# Estimates from a network trained on simulations for known or invented materials

With ML-HSE06+D3, we obtain for CdBiO2I (Pnma, orthorhombic) (remark: without LO-TO splitting) a top zone-centre optical mode of 565 cm-1.
With ML-r2SCAN+U, we obtain for NaGaW2O8 (P1, triclinic) (remark: without LO-TO splitting) a top zone-centre optical mode of 988 cm-1.
With ML-r2SCAN+rVV10, we obtain for PtI3Cl (C2/m, monoclinic) (remark: without LO-TO splitting) a top zone-centre optical mode of 257 cm-1.
With ML-r2SCAN+U, we obtain for Sr3NiV2O9 (C2/c, monoclinic) (remark: without LO-TO splitting) a top zone-centre optical mode of 888 cm-1.
With ML-r²SCAN, we obtain for Rb2TmScMn2Se2O16 (R-3, rhombohedral) (remark: without LO-TO splitting) a top zone-centre optical mode of 858 cm-1.
Calculations on Al2GaBi3P6 (I4122, tetragonal) with ML-r2SCANh (remark: without LO-TO splitting) yield a top zone-centre optical mode of 410 cm-1.
Calculations on Pr3Al4PdPt3 (P3c1, trigonal) with ML-r²SCAN (remark: without LO-TO splitting) yield a top zone-centre optical mode of 309 cm-1.
Calculations on KGeP (P63mc, hexagonal) with ML-r2SCAN+rVV10 (remark: without LO-TO splitting) yield a top zone-centre optical mode of 365 cm-1.
Calculations on LaNb3O9 (P63/m, hexagonal) with ML-r²SCAN (remark: without LO-TO splitting) yield a top zone-centre optical mode of 940 cm-1.
With ML-r²SCAN, we obtain for ErRu2Si2 (I4/mmm, tetragonal) (remark: without LO-TO splitting) a top zone-centre optical mode of 426 cm-1.
Calculations on CuMnPt2O6 (Cmmm, orthorhombic) with ML-r²SCAN (remark: without LO-TO splitting) yield a top zone-centre optical mode of 693 cm-1.
With ML-r2SCAN+U, we obtain for Pu2N2Se (P-3m1) (remark: without LO-TO splitting) a top zone-centre optical mode of 473 cm-1.
Calculations on NbCrCd2Fe5O12 (P-1, triclinic) with ML-r²SCAN (remark: without LO-TO splitting) yield a top zone-centre optical mode of 696 cm-1.
With ML-HSE, we obtain for LiNiGe2Te3 (Cm, monoclinic) (remark: without LO-TO splitting) a top zone-centre optical mode of 336 cm-1.
Calculations on La4MgSi3O13 (P63, hexagonal) with ML-r²SCAN (remark: without LO-TO splitting) yield a top zone-centre optical mode of 1009 cm-1.
Calculations on RbCuPu2S4 (Cmcm) with ML-r²SCAN (remark: without LO-TO splitting) yield a top zone-centre optical mode of 311 cm-1.
Calculations on AgAlSeTe (I212121) with ML-r²SCAN (remark: without LO-TO splitting) yield a top zone-centre optical mode of 351 cm-1.
Calculations on CrW3 (Pm-3m, cubic) with ML-r²SCAN (remark: without LO-TO splitting) yield a top zone-centre optical mode of 256 cm-1.
With ML-r2SCAN+rVV10, we obtain for Hf3Ti3Be2Te13S (P2/m, monoclinic) (remark: without LO-TO splitting) a top zone-centre optical mode of 564 cm-1.
With ML-r2SCANh, we obtain for YSi2N3 (P21/c) (remark: without LO-TO splitting) a top zone-centre optical mode of 1041 cm-1.
With ML-r²SCAN, we obtain for YMgSc (P-62m, hexagonal) (remark: without LO-TO splitting) a top zone-centre optical mode of 247 cm-1.
Calculations on Mn3NbAl3RuF24 (P-1, triclinic) with ML-r2SCAN+U (remark: without LO-TO splitting) yield a top zone-centre optical mode of 736 cm-1.
Calculations on Cs2Ce2S5 (Cmce, orthorhombic) with ML-r2SCAN+rVV10 (remark: without LO-TO splitting) yield a top zone-centre optical mode of 327 cm-1.
Calculations on NaBiCd2F8 (I4/mmm, tetragonal) with ML-r²SCAN (remark: without LO-TO splitting) yield a top zone-centre optical mode of 413 cm-1.
With ML-r2SCAN+rVV10, we obtain for HgZnTiSe4 (P4/nbm) (remark: without LO-TO splitting) a top zone-centre optical mode of 346 cm-1.
Calculations on Na4P2S6 (C2/m) with ML-r²SCAN (remark: without LO-TO splitting) yield a top zone-centre optical mode of 591 cm-1.
With ML-r²SCAN, we obtain for Ba4PdTi3O12 (P-1, triclinic) (remark: without LO-TO splitting) a top zone-centre optical mode of 786 cm-1.
With ML-r2SCAN+rVV10, we obtain for In4SiSb2Te (I-42m, tetragonal) (remark: without LO-TO splitting) a top zone-centre optical mode of 341 cm-1.
With ML-r²SCAN, we obtain for K2CdH4 (Pnma, orthorhombic) (remark: without LO-TO splitting) a top zone-centre optical mode of 1523 cm-1.
With ML-r2SCAN+U, we obtain for Ga2CoFeO6 (R-3, rhombohedral) (remark: without LO-TO splitting) a top zone-centre optical mode of 699 cm-1.
With ML-r²SCAN, we obtain for Pt2AuAl2 (P4/mbm, tetragonal) (remark: without LO-TO splitting) a top zone-centre optical mode of 359 cm-1.
Calculations on Zr2TiO6 (Fmm2) with ML-r²SCAN (remark: without LO-TO splitting) yield a top zone-centre optical mode of 779 cm-1.